Estimates from a network trained on simulations for real and hypothetical materials

1. Hf4Ir7Mn6 [Im-3m]: ML-r²SCAN formation energy from the elements -0.7 eV/atom
2. triclinic Ge₃C₃Ga₂ [P-1, triclinic]: ML-r²SCAN+rVV10 formation energy from the elements 0.0 eV/atom
3. orthorhombic Al₂Mn₈Ge₂B₅N₂ [Pmc2₁, orthorhombic]: ML-r²SCAN formation energy from the elements -0.4 eV/atom
4. Ba3CO5 [P4/mmm]: ML-r²SCAN formation energy from the elements -2.6 eV/atom